All results below come from a machine-learned surrogate that estimates what the named method would give; none is a calculation or measurement. Some random noise has been added.

As for Hf2Ni on Si(100) with B at an interstitial site at the interface (remark: an idealized interface), the dopant segregation energy (positive if the dopant prefers the semiconductor interior to every interface site) with surrogate DFT (r2SCAN) comes out at -2.80 eV.
[surrogate DFT (r2SCAN)] The segregation energy (minimum dopant energy over interface sites minus its energy within the semiconductor) for the Co_i defect sitting between the amorphous Ga2O3 film and the Ge(100) surface (remark: an idealized interface; a learned potential made the glass) is about -1.4 eV.
For a single Ta interstitial trapped by a monovacancy with three Al substituted in its first shell in diamond-cubic Ge (Fd-3m) (remark: all defects neutral), we find the surrogate hybrid DFT (HSE06) binding energy of the added interstitial to be 2.47 eV.
The binding energy of the complex (neutral pair from neutral constituents, energy cost of separating the pair) for a Co substitutional on B next to Zr at an interstitial site in cubic BAs, according to surrogate hybrid DFT (HSE06), is about 2.0 eV.
The surrogate hybrid DFT (HSE06) data give the binding energy for neutral pair from neutral constituents (energy released on pairing) for Na on Ge's site next to interstitial Zr in zinc-blende SiGe (F-43m, an ordered alloy) as about 2.7 eV.
According to surrogate r²SCAN+rVV10, the relaxed work of separation for B-terminated aluminium diboride-type TaB2(0001) coated with Tl(0001), with F at a dose of 2.7e14 cm^-2 at the boundary (remark: this method has passed no lab check, and failed one on pairs that react) equals about 1.23 J/m2.
The surrogate hybrid DFT (HSE06) result for the E_bind (neutral defects, energy released on pairing) of a substitutional Sr impurity at the Si site neighboring a substitutional Sc impurity at the Si site in zinc-blende CSi is -0.2 eV.
The surrogate DFT (r2SCAN) number for the separation energy per unit area (after relaxation, impurity kept on the side that minimizes the energy) of TiAl(101) bonded to ZrO2(210) (polar orthorhombic hafnia type) with H at a coverage of 0.81 ML in between (remark: not checked against measurements) is 1.1 J/m2.
The surrogate hybrid DFT (HSE06) data give the binding energy E_b (neutral pair from neutral constituents, positive = bound) for interstitial B next to interstitial Fe in zinc-blende AlAs (F-43m) as 2.8 eV.
At the surrogate DFT (r2SCAN) level, the segregation energy (dopant energy at the best interface site minus that inside the semiconductor) for substitutional Mg on the Si site located at the Si(100)/amorphous Al2Hf2O7 boundary (remark: an idealized interface; a learned potential made the glass) is -1.1 eV.
Surrogate hybrid DFT (HSE06) puts the binding energy (positive if they attract) (between neutral defects) for Ag on Ca's site next to interstitial Ti in CaF2 (Fm-3m) at about 7.5 eV.
The predicted work of separation after relaxation for Tl(0001) bonded to scheelite-type BaWO4(001) with 4.8 atoms/nm² of S in between (remark: not checked against measurements), using surrogate DFT (r2SCAN), is 0.04 J/m2.
For the relaxed interfacial work of separation for B-terminated rhenium diboride-type ReB2(0001) coated with Cu(111), with C at an areal density of 3.9 nm^-2 at the boundary (remark: this method has passed no lab check, and failed one on pairs that react), the surrogate r²SCAN+rVV10 value is 2.1 J/m2.
